In place of calculations or measurements, all entries below give a machine-learned model's estimate of what the named method would yield. Some random noise has been added.

Evaluating the neutral-state binding energy for a vacant N site as a nearest neighbour of an extra Ni atom between lattice sites in BN (F-43m) with estimated HSE06 gives about 8.5 eV.
With exchange and correlation described by estimated r2SCAN, the solute segregation energy (energy with the dopant at its preferred interface site less that with it in the semiconductor) for Te at a site normally held by Ge at the boundary between Ge(001) and a film of LaGe (relaxed from COD 7222537) (remark: an idealized interface) is -3.1 eV.
Based on estimated r2SCAN+rVV10, the work of separation (relaxed separated slabs minus the joined interface, per unit area, with the impurity on its preferred side) for a film of In(101) on Co2Si-type Ni2Si(210) with C at 0.50 monolayer coverage at the interface (remark: this method has passed no lab check, and failed one on pairs that react) is estimated at 1.7 J/m².
This section concerns an interstitial Pt atom sitting between the Nb5Si3 film and the SiGe(001) surface (remark: an idealized interface), whose segregation energy (best interface site versus semiconductor bulk, negative values favour pile-up) in estimated r2SCAN is -2.2 eV.
[estimated HSE06] The pair dissociation energy (energy needed to split the neutral pair into isolated neutral defects) for an empty Al lattice site as a nearest neighbour of substitutional Mn on the Al site in zinc-blende AlAs is 1.09 eV.
